{"formula": "HfS₂ monolayer in contact with TiSe₂", "xc": "ML-r2SCAN+rVV10 with HSE06 band edges", "remark": "this method failed a lab check", "φBn [eV]": 0.6}
{"formula": "a-SiO₂ with a BeHf metal gate", "xc": "ML-r²SCAN", "remark": "a learned potential made the glass; this method failed a lab check", "effective work function [eV]": 3.7}
{"formula": "cubic GaN(110) covered by Pt₂Si(101)", "xc": "ML-r2SCAN+rVV10 with HSE06 band edges", "remark": "this method failed a lab check", "φBn [eV]": 1.2}
{"formula": "Si₀.₁₂₅Ge₀.₇₅Sn₀.₁₂₅/AlAs interface on a (001) GaAs substrate", "xc": "ML-HSE06 + SOC", "remark": "this method failed a lab check", "conduction band offset ΔEc (positive if lower in Si₀.₁₂₅Ge₀.₇₅Sn₀.₁₂₅) [eV]": 0.0}
{"formula": "monolayer arsenene on Pb(100)", "xc": "ML-r2SCAN+rVV10 with HSE06 band edges", "remark": "this method failed a lab check", "φBn [eV]": 0.6}
{"formula": "SrY5Te6", "sg": "C2/m", "case": "(001) surface", "xc": "ML-r2SCAN+rVV10", "work function Φ [eV]": 2.9}
{"formula": "film of V₃Sb(100) on BaWO₄(001)", "xc": "ML-r2SCAN+rVV10", "remark": "this method failed a lab check", "work per unit area to separate the interface into two free surfaces [J/m2]": 1.6}
{"formula": "Rb₃NbSO₃", "sg": "No. 2", "xc": "ML-HSE", "predicted bandgap energy [eV]": 4.5}
{"formula": "ScAsO4", "sg": "I-4m2", "case": "temperature: 300", "xc": "ML-r²SCAN", "isotopically pure average lattice thermal conductivity at 300 K (r2SCAN, BTE) [W m-1 K-1]": 19}
{"formula": "P63/mmc CaIn2P2(0001) on P63/mmc MoSe2(0001), fit 2", "xc": "ML-r2SCAN+rVV10 with HSE06 band edges", "valence band offset ΔEv (positive if lower in MoSe₂) [eV]": 0.8}
{"formula": "h-BN monolayer in contact with Sn(101)", "xc": "ML-r2SCAN+rVV10", "unrelaxed interfacial cleavage energy [J/m2]": 0.3}
{"formula": "HfTa₄Nb₅", "sg": "No. 81", "xc": "ML-r²SCAN", "shear modulus μ [GPa]": 39}
{"formula": "C24H18Cu2I2N4O3", "sg": "C2", "xc": "ML-HSE", "predicted bandgap energy [eV]": 2.1}
{"formula": "Ca3Mn3NiRh2", "sg": "P4/m", "xc": "ML-r²SCAN", "plasma energy ħω_p (r2SCAN) [eV]": 2.4}
{"formula": "V₄AuInC₂", "sg": "No. 187", "xc": "ML-r²SCAN", "shear modulus μ [GPa]": 99}
{"formula": "Y6Sc3Sn2SbAs12", "sg": "P-3m1", "xc": "ML-r2SCAN+rVV10", "plasma energy ħω_p [eV]": 2.2}
{"formula": "KY(SO₄)₂ (potassium yttrium double sulfate)", "sg": "No. 14", "xc": "ML-r²SCAN", "remark": "without LO-TO splitting", "maximum zone-center phonon frequency (no LO-TO splitting) [cm^-1]": 1275}
{"formula": "Nb₄VPSeS", "sg": "No. 164", "xc": "ML-r2SCAN, quasi-harmonic to first order", "αV/3 at 300 K (r2SCAN) [10⁻⁶/K]": 9}
{"formula": "Si/Si0.9375Ge0.0625 on Al0.625Ga0.375As(110)", "xc": "ML-HSE06 + SOC", "remark": "this method failed a lab check", "conduction band offset ΔEc (positive if lower in Si) [eV]": 0.0}
{"formula": "GaAs0.6875P0.1875Sb0.125/InAs on GaSb(001)", "xc": "ML-HSE06 + SOC", "remark": "this method failed a lab check", "valence band offset ΔEv (positive if lower in InAs) [eV]": 0.4}
{"formula": "Ca₂La₃Si₃O₁₂F", "sg": "No. 176", "xc": "ML-r²SCAN", "εs": 14}
{"formula": "C₄H₅DyN₂O₇S", "sg": "No. 14", "xc": "ML-r2SCAN+rVV10", "shear modulus μ [GPa]": 20}
{"formula": "NaSbO₃/Ca₀.₅Pb₀.₅Hf₀.₂₅Ge₀.₇₅O₃ interface on a (001) NdScO₃ substrate", "xc": "an ML model of a dielectric-dependent hybrid + SOC", "remark": "this method failed a lab check", "valence band offset ΔEv (positive if lower in Ca₀.₅Pb₀.₅Hf₀.₂₅Ge₀.₇₅O₃) [eV]": -1.5}
{"formula": "FeP₂(010) covered by Zr₃Te(110), fit 2", "xc": "ML-r2SCAN+rVV10 with HSE06 band edges", "remark": "this method failed a lab check", "φBn [eV]": 0.3}
{"formula": "Ba₀.₅Sr₀.₅Hf₀.₅Sn₀.₅O₃/BiAl₀.₅Sc₀.₅O₃ interface on a (001) LaInO₃ substrate", "xc": "an ML model of a dielectric-dependent hybrid + SOC", "remark": "this method failed a lab check", "valence band offset ΔEv (positive if lower in BiAl₀.₅Sc₀.₅O₃) [eV]": -1.1}
{"formula": "Sc₄RhGa₃", "sg": "No. 65", "xc": "ML-r²SCAN", "plasma energy ħω_p [eV]": 3.3}
{"formula": "CdGaPS", "sg": "No. 160", "case": "gallium-site neodymium", "xc": "ML-HSE", "remark": "further charges may be stable; 4f levels left out", "E(+1/0) - E_VBM [eV]": 0.0}
{"formula": "CaAl₃In₂Pt₆ (010)", "sg": "No. 65", "xc": "ML-r²SCAN", "work function Φ [eV]": 3.6}
{"formula": "Sc₂FeAl₃", "sg": "No. 166", "xc": "ML-r²SCAN", "plasma energy ħω_p [eV]": 3.8}
{"formula": "BeAs₂", "sg": "No. 15", "case": "beryllium vacancy (V_Be) diffusion, path: the easiest", "xc": "ML-r2SCAN on a learned potential's paths", "migration barrier [eV]": 2.0}
{"formula": "PbS(100) deposited on La₂SiO₅(010)", "xc": "ML-r2SCAN+rVV10 with HSE06 band edges", "valence band offset ΔEv (positive if lower in La₂SiO₅) [eV]": 2.8}
{"formula": "In(101) bonded to TiO2-ended SrTiO₃(001)", "xc": "ML-r2SCAN+rVV10 with HSE06 band edges", "φBn [eV]": 0.1}